Ir2AgGa18Zn10 (P-6m2) | ML-r²SCAN | E_f: -0.06 eV per atom
interface between Ir(111) and C(001) (diamond structure) | ML-r²SCAN+rVV10 (remark: this method failed a lab check) | work of separation (WoS): 4.05 J/m2
Y5Pb (1-10) (P-1) | ML-r²SCAN | surface energy γ: 0.98 J/m2
largely disordered Ru3Sc on amorphous ZrO2 | ML-r²SCAN (remark: a learned potential made the glass) | unrelaxed work of separation: 4.14 J/m2
Mg2CaGe2 (100) (P2_1/c) | ML-r²SCAN | electron work function: 3.30 eV
C18H18O2S2 (P2_1/c) | ML-r²SCAN+rVV10 | electron effective mass m*: 4.4 m_e
AlNiTiLi (C2/c) | ML-r²SCAN+rVV10 | bulk modulus K: 123 GPa
C15H14N4O4 (P-1) | ML-r²SCAN+rVV10 | electron effective mass m*: 8.4 m_e
gallium orthotantalate (P2/c) | ML-r²SCAN | high-frequency relative permittivity: 4.61
amorphous Pd47Si38B15 oxide | ML-r²SCAN+rVV10 (remark: a learned potential made the glass) | formation energy per atom: -2.03 eV per atom
Tb3TiS6 (Pnnm) | ML-r²SCAN+rVV10 | bulk modulus K: 93 GPa
C13H15ClO (P-1) | ML-HSE | estimated electronic band gap: 4.35 eV
R3m BaTiO3(11-20)/F-43m InAs(110) junction, fit 3 | ML-r²SCAN+rVV10 (remark: this method failed a lab check) | work of interfacial separation: 0.83 J/m2
AlFeMgON2 (Cmc2_1) | ML-HSE | estimated electronic band gap: 2.78 eV
Sc2BiTl3S6 (C2/m), temperature: 300 | ML-r²SCAN | lattice contribution to the thermal conductivity at 300 K (directional average, single isotope per element, r2SCAN + BTE): 0.99 W m-1 K-1
W2NaK3O8 (C2/c) | ML-r²SCAN | ε_elec from r2SCAN: 2.62
Ca5Ba6 (011) (Immm) | ML-RPBE | DFT-RPBE OH adsorption energy: -2.14 eV
LaSe on c-BN(110) | ML-r²SCAN | interface energy per unit area: 3.17 J/m2
VCs2O2F3 (100) (Pnma), from the bulk band edges | ML-HSE | ionisation energy: 6.67 eV
NiAl(110) contact to ML GaSe | ML-r²SCAN+rVV10 with HSE06 band edges (remark: this method failed a lab check) | Schottky barrier height for electrons: 1.03 eV
Pa-3 PdAs2(100)/F-43m SiGe(110) junction | ML-r²SCAN+rVV10 (remark: this method failed a lab check) | work of interfacial separation: 1.78 J/m2
HfCrCuS4 (001) (Imma) | ML-r²SCAN | ionisation energy: 5.53 eV
PdIn/Si(001), with Be segregation | ML-r²SCAN | interface energy per unit area: 0.77 J/m2
InAs/In0.8125Ga0.1875As0.375Sb0.625 on InP(001) | ML-HSE06 with spin–orbit coupling (remark: this method failed a lab check) | valence band lineup (first layer measured from the second layer): -0.66 eV
YRh2Si2 (P21/c), neutral Si vacancy, Si-rich | ML-r²SCAN | formation energy E_f: 2.93 eV
Lu2Sn2O7 (Fd-3m), La on Lu's site | ML-r²SCAN with HSE06 band edges (remark: further charges may be stable) | (0/-1) CTL above the VBM: 4.61 eV
RhAg4H4 (110) (I4/m) | ML-GGA-PBEsol | surface energy γ: 0.71 J/m2
amorphous Si28Se72 | ML-r²SCAN+D3 (remark: a learned potential made the glass) | formation energy per atom: -0.33 eV per atom
Zr5ZnSn3 (P63/mcm), neutral Sn vacancy, Sn-rich | ML-r²SCAN | formation energy E_f: 3.95 eV
amorphous Sb32Te48Se20 | ML-r²SCAN+rVV10 (remark: a learned potential made the glass) | elastic modulus: 20.4 GPa
In4MnMgS8 (R3m) | ML-r²SCAN and r²SCAN+rVV10 | static relative permittivity: 11.7
amorphous Sn29.8In2.4Ga1Zn1O65.8 | ML-r²SCAN (remark: a learned potential made the glass) | εs: 14.7